{"formula": "ordered Sn₀.₈₇₅Ge₀.₁₂₅O₂", "sg": "Immm, No. 71", "case": "F incorporated on the O sublattice", "xc": "ML-r2SCAN with HSE06 band edges", "remark": "further charges may be stable", "ε(0/+) − Ev [eV]": 2.8}
{"formula": "Al₀.₇₅In₀.₂₅P–GaP₀.₀₆₂₅As₀.₉₃₇₅ heterointerface (substrate: Ge(110))", "xc": "ML-HSE06 + spin-orbit coupling", "remark": "this method failed a lab check", "barrier height for holes going from In₀.₂₅Al₀.₇₅P to GaAs₀.₉₃₇₅P₀.₀₆₂₅ [eV]": -0.8}
{"formula": "amorphous S4Se96", "xc": "ML-r2SCAN+rVV10", "remark": "a learned potential made the glass", "mass density [g/cc]": 4.1}
{"formula": "CsScP₂Se₆", "sg": "P2₁2₁2₁, No. 19", "xc": "ML-r2SCAN+rVV10", "hole effective mass [m_0]": 3.0}